Surrogate-model predictions

P-6m2 WC(10-10) on P6/mmm YSi2(11-20) by ML-r2SCAN+rVV10 → work of separation 2.65 J/m²
cubic Mo₃Ge (100)/tetragonal ZrO₂ (100) stack by ML-r2SCAN+rVV10 (remark: this method failed a lab check: work of separation) → work of separation 1.75 J/m²
Cmc21 MoP2(111) on I41/amd Sn(101) by ML-r2SCAN+rVV10 → work of separation 1.54 J/m²
R-3m RbDyO2(10-14) on C2221 Y3TaO7(100) by ML-r2SCAN+rVV10 → work of separation 1.32 J/m²
trigonal BeF₂ (101̄1)/cubic AgBr (110) stack by ML-r2SCAN+rVV10 → work of separation 0.37 J/m²
fcc Al (100)/antiperovskite Ti₃InN (100) stack by ML-r2SCAN+rVV10 → work of separation 2.89 J/m²
TiO₂ (101) [P4₂/mnm]/tetragonal InPS₄ (100) stack by ML-r2SCAN+rVV10 → work of separation 0.36 J/m²
P63/mcm Ti5Si3(10-10) on P4/mbm KAlF4(001) by ML-r2SCAN+rVV10 (remark: this method failed a lab check: work of separation) → work of separation 0.25 J/m²
tetragonal HfH₂ (101)/hexagonal ZrB₂ (101̄1) stack by ML-r2SCAN+rVV10 → work of separation 3.03 J/m²
trigonal HfS₂ (0001)/tetragonal CdZnTe₂ (100) [zincblende (110)] stack by ML-r2SCAN+rVV10 → work of separation 0.21 J/m²
hexagonal Hf₅Si₃ (101̄0)/tetragonal ZrSiSe (001) stack by ML-r2SCAN+rVV10 → work of separation 2.13 J/m²
hexagonal MgTe (101̄0)/rhombohedral GaBO₃ (101̄4) stack by ML-r2SCAN+rVV10 → work of separation 0.89 J/m²
Pm-3m YMg(100) on Pnma NaMgF3(010) by ML-r2SCAN+rVV10 (remark: this method failed a lab check: work of separation) → work of separation 1.33 J/m²
P213 RuSi(110) on Fm-3m CaTe(100) by ML-r2SCAN+rVV10 → work of separation 0.94 J/m²
I41md NbAs(001) on Pbam Ti9Se2(010) by ML-r2SCAN+rVV10 → work of separation 3.66 J/m²
cubic DyH₂ (111)/hexagonal ZnS (101̄0) [4H polytype] stack by ML-r2SCAN+rVV10 (remark: this method failed a lab check: work of separation) → work of separation 1.24 J/m²
tetragonal MnIr (112)/hexagonal Mo₂GaC (101̄0) stack by ML-r2SCAN+rVV10 → work of separation 3 J/m²
Heusler Co₂MnGe (100)/tetragonal ZnGeAs₂ (100) stack by ML-r2SCAN+rVV10 (remark: this method failed a lab check: work of separation) → work of separation 2.66 J/m²
rhombohedral Zr₃O (0001)/cubic V₃Si (111) stack by ML-r2SCAN+rVV10 → work of separation 4.47 J/m²
hexagonal LaCu₂ (0001)/tetragonal BaSe₃ (101) stack by ML-r2SCAN+rVV10 (remark: this method failed a lab check: work of separation) → work of separation 3.32 J/m²
hexagonal Ti (0001)/AlB2-type YSi₂ (112̄0) stack by ML-r2SCAN+rVV10 → work of separation 3.17 J/m²
Ba (110)/C40-structured NbSi₂ (0001) interface by ML-r2SCAN+rVV10 (remark: this method has passed no lab check, and failed one on pairs that react) → work of separation 1.91 J/m²
I4/mmm WSi2(101) on R-3m KNdTe2(10-11) by ML-r2SCAN+rVV10 (remark: this method failed a lab check: work of separation) → work of separation 0.76 J/m²
cubic YPt₃ (100)/cubic MgPd (110) stack by ML-r2SCAN+rVV10 → work of separation 3.35 J/m²
tetragonal V₅Si₃ (101)/orthorhombic PbBr₂ (001) stack by ML-r2SCAN+rVV10 (remark: this method failed a lab check: work of separation) → work of separation 1.25 J/m²
fcc Cu (100)/L12 CuAu₃ (111) stack by ML-r2SCAN+rVV10 → work of separation 2.98 J/m²
Im-3m K(111) on Fd-3m LiZn(111) by ML-r2SCAN+rVV10 → work of separation 0.5 J/m²
defect chalcopyrite ZnIn₂Se₄ (100)/cubic BaO (100) stack by ML-r2SCAN+rVV10 → work of separation 0.27 J/m²
P4/nmm LaCuOS(001) on R-3 CaSnO3(10-14) by ML-r2SCAN+rVV10 → work of separation 1.07 J/m²
tetragonal Mo₅Si₃ (100)/orthorhombic BaCl₂ (100) stack by ML-r2SCAN+rVV10 (remark: this method failed a lab check: work of separation) → work of separation 1 J/m²
orthorhombic PtGeSe (010)/cubic CdS (110) stack by ML-r2SCAN+rVV10 → work of separation 0.39 J/m²
hexagonal Zr₅Si₃ (0001)/cubic Si (111) stack by ML-r2SCAN+rVV10 (remark: this method failed a lab check: work of separation) → work of separation 3.3 J/m²